# Predictions of a model fitted to DFT for materials that may not exist

Compound & Space group & System & Functional & Result \\
\hline
(102) IrPdSi$_{2}$ surface & Pmc2$_{1}$, orthorhombic & - & ML-RPBE & H adsorption energy (RPBE) -0.50 eV \\
(103) TaNb$_{6}$Pd surface & I4/mmm, tetragonal & - & ML-RPBE & N adsorption energy (RPBE) -2.43 eV \\
Ca3Ti2RuO9 & R3m & (11-20) surface & ML-RPBE & N adsorption energy (RPBE) 0.97 eV \\
(101) Fe$_{6}$GaB$_{2}$ surface & Immm, orthorhombic & - & ML-RPBE & H adsorption energy (RPBE) -0.57 eV \\
Pd2As & P-62m & (11-21) surface & ML-RPBE & H adsorption energy (RPBE) -0.16 eV \\
ScAu2Al & Fm-3m & (111) surface & an ML model of the study of adsorption in HSE06 (starting from r²SCAN's structures) & CO adsorption energy (HSE06) -0.91 eV \\
(201) Ba$_{4}$AlZnAu$_{14}$ surface & P$\bar{4}$m2, tetragonal & - & ML-RPBE & O adsorption energy (RPBE) -0.50 eV \\
(111) dimolybdenum boride surface & Cmcm, orthorhombic & - & an ML model of the study of adsorption in HSE06+D4 (starting from r²SCAN's structures) & adsorption energy of hydrogen from HSE06 with the D4 dispersion correction -1.18 eV \\
(100) ZnIn$_{2}$Te$_{2}$Se$_{2}$ surface & Fd$\bar{3}$m, cubic & - & an ML model of the study of adsorption in HSE06+D4 (starting from r²SCAN's structures) & adsorption energy of fluorine from HSE06 with the D4 dispersion correction 0.45 eV \\
(114) Mn$_{8}$Ge surface & I4/mmm, tetragonal & - & ML-RPBE & O adsorption energy (RPBE) -1.33 eV \\
TiSb4Au2S2 & I41/amd & (114) surface & an ML model of the study of adsorption in HSE06+D4 (starting from r²SCAN+rVV10's structures) & adsorption energy of oxygen from HSE06 with the D4 dispersion correction 0.19 eV \\
(103) Hf$_{3}$Fe$_{2}$Au surface & P4/mmm, tetragonal & - & ML-BEEF-vdW, on RPBE's structures & ΔE$_{ads}$ of N* (DFT, BEEF-vdW) -2.30 eV \\